Pd$_7$As$_3$ (Immm) by ML-r2SCAN → CIE L* 78.4
In$_8$Bi (I4/mmm) by ML-r2SCAN → CIE L* 94.4
Hf$_2$NbAu (P4/mmm) by ML-r2SCAN → CIE L* 77.1
MgBe$_3$Nb$_7$V$_5$ (P$\bar{4}$m2) by ML-r2SCAN → CIE L* 80.9